ML-r2SCAN+rVV10 with HSE06 band edges gives Re(0001) on rock salt-structured NaF(001) an Ec − EF at the interface of 4.2 eV.
ML-r2SCAN+rVV10 with HSE06 band edges predicts that CoAl(110) on SiO2(100) (rutile type) has an Ec − EF at the interface of 2.8 eV.
ML-r2SCAN+rVV10 with HSE06 band edges predicts that Pt3Sn(111) on scheelite-structured LiYF4(112) has an Ec − EF at the interface of 4.7 eV.
ML-r2SCAN+rVV10 with HSE06 band edges gives Sn(100) on Hf-terminated orthorhombic perovskite-structured SrHfO3(101) an Ec − EF at the interface of 2.4 eV.
ML-r2SCAN+rVV10 with HSE06 band edges predicts that Pt(001) on monoclinic tungsten trioxide-structured WO3(−101) has an Ec − EF at the interface of 0.1 eV.
ML-r2SCAN+rVV10 with HSE06 band edges gives Ru(0001) on β-NaFeO2-structured LiGaO2(010) an Ec − EF at the interface of 1.6 eV.
ML-r2SCAN+rVV10 with HSE06 band edges predicts that Fe(110) on rock salt-structured KBr(001) has an Ec − EF at the interface of 1.9 eV.
ML-r2SCAN+rVV10 with HSE06 band edges predicts that CuZn(110) on NaF(110) (rock salt structure) has an Ec − EF at the interface of 3.4 eV.
ML-r2SCAN+rVV10 with HSE06 band edges predicts that V(110) on delafossite-structured CuAlO2(01−12) has an Ec − EF at the interface of 1.7 eV.
ML-r2SCAN+rVV10 with HSE06 band edges predicts that CuPd(110) on MgF2(110) (rutile structure) has an Ec − EF at the interface of 3.2 eV.
ML-r2SCAN+rVV10 with HSE06 band edges gives Ga(010) on γ-LiAlO2-structured LiAlO2(100) an Ec − EF at the interface of 2.9 eV.
ML-r2SCAN+rVV10 with HSE06 band edges predicts that Ni(111) on MgTiO3(0001) (ilmenite structure) has an Ec − EF at the interface of 2.1 eV.
ML-r2SCAN+rVV10 with HSE06 band edges gives CuZn(110) on SrF2(110) (fluorite structure) an Ec − EF at the interface of 3.9 eV.
ML-r2SCAN+rVV10 with HSE06 band edges gives Cu(111) on CaTiO3(100) (orthorhombic perovskite structure) an Ec − EF at the interface of 0.2 eV.
ML-r2SCAN+rVV10 with HSE06 band edges gives Cu3Au(111) on orthorhombic perovskite-structured SrHfO3(001) an Ec − EF at the interface of 2.3 eV.
ML-r2SCAN+rVV10 with HSE06 band edges gives In(101) on BaO-ended BaSnO3(001) (cubic perovskite structure) an Ec − EF at the interface of -0.5 eV.